# Learned estimates of DFT results for known or invented materials (not first-principles results)

With ML-HSE06 + spin-orbit coupling, we obtain for GaAs₁₋ₓSbₓ (x = 0.75)/AlₓGa₁₋ₓAs (x = 0.5) on a (001) GaAs substrate (remark: this method failed a lab check) a hole barrier from the first layer into the second of 1.23 eV.
With ML-r2SCAN meta-GGA, we obtain for Ta₂O₅-SiO₂-La₂O₃ glass (41.5 mol% Ta₂O₅ and 12.3 mol% La₂O₃, balance SiO₂) (remark: a learned potential made the glass) a formation energy of -3.08 eV/atom.
With ML-HSE06 hybrid DFT, we obtain for Al on the Hf site (AlHf) in Cu₂HfTe₃ (C2/m) (remark: further charges may be stable) a transition level above valence band (0/-1) of 0.01 eV.
Calculations on amorphous Ge60Ga18W13Sn9 oxide with ML-r²SCAN with HSE06's shift (remark: a learned potential made the glass; this method failed a lab check) yield a predicted Tauc gap of 4.34 eV.
With ML-r²SCAN with HSE06's shift, we obtain for ZrO₂-TeO₂-Al₂O₃-SiO₂ glass (34.2 mol% TeO₂, 7 mol% Al₂O₃ and 5.3 mol% SiO₂, balance ZrO₂) (remark: a learned potential made the glass; this method failed a lab check) a predicted Tauc gap of 4.14 eV.
With ML-r2SCAN meta-GGA, we obtain for Li13Ti4Cr2Si8 (P3m1) a bulk modulus of 64 GPa.
With ML-r2SCAN meta-GGA, we obtain for ordered Ba₀.₇₅Sr₂.₂₅AlO₄F (P422) (temperature: 300 K) an isotopically pure lattice thermal conductivity of 1.89 W/(m K).
Calculations on interstitial H in In2Ti2O7 (C2/m) with ML-r²SCAN with HSE06 band edges (remark: further charges may be stable) yield a transition level above valence band (+1/0) of 4.04 eV.
With ML-r²SCANh, we obtain for copper titanate (C2/m) a static permittivity of 21.9.
With ML-r²SCAN with HSE06 band edges, we obtain for PdGe on top of AlN(101̄0) (remark: this method failed a lab check) an electron barrier of 2.91 eV.
With ML-r2SCAN meta-GGA, we obtain for IrAl₄ (Cm) a shear modulus of 71 GPa.
With ML-r2SCAN meta-GGA, we obtain for the (061) facet of Zr₂RhPd₅ (Pbam) a surface energy of 2.02 J/m².
Calculations on LaPO4 (P21/c) with ML-HSE06 hybrid DFT yield a predicted band gap of 7.53 eV.
With ML-HSE06 hybrid DFT, we obtain for Hf on the Zr site (HfZr) in RbZrF₅ (Cmce) (remark: further charges may be stable) a transition level above valence band (0/-1) of 8.07 eV.
Calculations on In₃₇Sn₃₂S₃₁ glass with ML-r²SCAN+rVV10 (remark: a learned potential made the glass) yield a Young's modulus of 40.7 GPa.
With ML-HSE06 hybrid DFT, we obtain for Hf3TiNb4O12N4 (P1) a predicted band gap of 3.34 eV.
Calculations on In₂₄GeBi₂₂Te (Pmm2) with ML-r²SCAN+rVV10 yield a predicted band gap of 0.00 eV.
Calculations on Cd₂ZnS₃ (Imm2) with ML-r²SCAN+rVV10 yield a shear modulus of 21.0 GPa.
With ML-r2SCAN meta-GGA, we obtain for ZnCr₃Ni₄As₃Pd₁₃ (Amm2) an energy of formation of -0.24 eV per atom.
Calculations on Li2TeO4 (C2/m) with ML-r2SCAN meta-GGA yield an energy of formation of -1.63 eV per atom.
Calculations on amorphous Hf38P26Ta24Al12 oxide with ML-r2SCAN meta-GGA (remark: a learned potential made the glass) yield a static dielectric constant of 11.2.
With ML-r²SCAN+rVV10 with HSE06 band edges, we obtain for CuZn(110) on NaCl(110) (rock salt structure) an electron barrier of 2.98 eV.
Calculations on Mn₂Au₃Si (P2₁/m) with ML-r2SCAN meta-GGA yield a plasma frequency of 3.62 eV.
Calculations on Ba4SnAs4 (P42/nmc) with ML-r²SCAN+rVV10 yield an energy of formation of -1.19 eV per atom.
Calculations on Hf₀.₄₁Si₀.₃₇Al₀.₂₂OxNy glass (N/(N+O) = 0.28) with ML-r2SCAN meta-GGA (remark: a learned potential made the glass) yield a static dielectric constant of 12.2.
Calculations on Ba₃Mg₇Pt₄ (C2/m) with ML-r2SCAN meta-GGA yield a plasma frequency of 3.11 eV.
With ML-r2SCAN meta-GGA, we obtain for ZnCo₂Tc₂Pt₃ (P2₁) a predicted band gap of 0.00 eV.
Calculations on AuZn on top of Ge(111) with ML-r2SCAN meta-GGA yield an interface energy of 0.59 J/m².
Calculations on Y5HfAl3Si6 (Imm2) with ML-r2SCAN meta-GGA yield a plasma frequency of 3.28 eV.
With ML-r²SCAN+U+rVV10, we obtain for KCrBrCl₂ (P2₁/c) (remark: without LO-TO splitting) a top optical phonon of 305 cm⁻¹.
Calculations on TlBa₂SbSe₆ (R3̄) with ML-G0W0 with spin-orbit coupling yield a predicted band gap of 0.42 eV.
Calculations on a neutral missing Ag atom (VAg) in Ag₂HgSiO₄ (I2₁2₁2₁) (at the Ag-rich extreme) with ML-r2SCAN meta-GGA yield a defect formation energy of 0.78 eV.